Rough figures, taken from calculations and perturbed at random.

For Tl in place of Ge or Si at the interface of Si0.5Ge0.5 on Si(111) (1.95×10¹⁴ per cm²) (remark: the alloy is an ordered stand-in), the energy difference ΔE for Si-site substitution in the first Si<sub>0.5</sub>Ge<sub>0.5</sub> atomic layer, measured from the main interface site expected from approximate r²SCAN is about 0.02 eV.
Approximate r²SCAN | W on Hf's site next to a vacancy of O in HfZrO4 (Pc, an ordered alloy) | complex binding energy for (W<sub>Hf</sub>-V<sub>O</sub>)<sup>+</sup> formed from W<sub>Hf</sub><sup>0</sup> + V<sub>O</sub><sup>+</sup> (positive means attraction) | about 0.81 eV
In the case of an Y<sub>Hf</sub> center in m-HfO<sub>2</sub> (remark: the host may rearrange around Y_Hf(+1)), the (+/0) thermodynamic transition level below the conduction band edge from approximate HSE06 is 5.3 eV.
Here the complex binding energy for (Al<sub>Zr</sub>-Ga<sub>Zr</sub>)<sup>2+</sup> formed from Al<sub>Zr</sub><sup>+</sup> + Ga<sub>Zr</sub><sup>+</sup> (positive means attraction) for Al<sub>Zr</sub>-Ga<sub>Zr</sub> in m-ZrO<sub>2</sub> (remark: the host may rearrange around Al_Zr–Ga_Zr(+2); the host may rearrange around Al_Zr(+1); the host may rearrange around Ga_Zr(+1)) is given by approximate HSE06 as about 1.8 eV.
Q: What is the approximate r²SCAN site-energy difference ΔE (Al<sub>0.25</sub>Ga<sub>0.75</sub>N interior − GaN interior) for antimony occupying the nitrogen site at the boundary between the Al<sub>0.25</sub>Ga<sub>0.75</sub>N layer and the underlying GaN(0001) (2.85×10¹⁴/cm²)? A: about 0.53 eV.
Our approximate r²SCAN estimate of the free energy of solute segregation to grain boundaries for Mn dissolved in Ti at 400 K is 0.10 eV.
The short answer is that the approximate HSE06 complex binding energy for neutral pair from neutral constituents (positive means attraction) for Al on Ga's site next to Si on Ga's site in wurtzite GaN (P63mc) is 0.35 eV.
Using approximate r2SCAN+rVV10 with HSE06 band edges, we find that the VBO (MoTe<sub>2</sub> relative to Mo<sub>0.75</sub>W<sub>0.25</sub>Se<sub>2</sub>) for a vertical Mo<sub>0.75</sub>W<sub>0.25</sub>Se<sub>2</sub>/MoTe<sub>2</sub> heterostructure of monolayers (remark: this method failed a lab check: barrier for holes) is 0.73 eV.
Property: complex binding energy for neutral pair from neutral constituents (positive means attraction); system: Mg<sub>B</sub>-O<sub>N</sub> in h-BN (P6<sub>3</sub>/mmc, no. 194); approximate HSE06 value: about 6.61 eV.
For a system consisting of the Sn-on-Ga or Sn-on-In substitutional defect at the interface of In<sub>0.5</sub>Ga<sub>0.5</sub>P on (001) GaAs (1.56×10¹⁴/cm²), the approximate HSE06 substitutional impurity energy on the gallium site in the second atomic plane of GaAs, referenced to the principal interface site is about 0.01 eV.
Within approximate r2SCAN with HSE06 band edges, the electron Schottky barrier for a HfC contact to InGaAs<sub>2</sub> (001) (remark: this method failed a lab check: a barrier's change between two contacts on one III–V crystal; this method failed a lab check: a barrier's change between two nitrides or other such compounds on Si or Ge) comes to about 0.06 eV.
System: Ag diffusing interstitially in anatase TiO<sub>2</sub> (I4<sub>1</sub>/amd, no. 141, q=+2, unpaired electrons: 1); functional: approximate HSE06; E<sub>m</sub> (3D): 0.90 eV.
Applied to F on O's site next to a vacancy of Al in α-Al2O3 (R-3c), approximate PBE0 gives the (−/2−) thermodynamic transition level above the valence band edge as 2.4 eV.
[approximate r2SCAN+rVV10 with HSE06 band edges] The electron Schottky barrier for monolayer α-In2Se3 (octahedral In down) on CoSi2(111) (remark: the sheet didn't stay whole; this method failed a lab check: a barrier's change between two contacts, against spectra) is -0.4 eV.
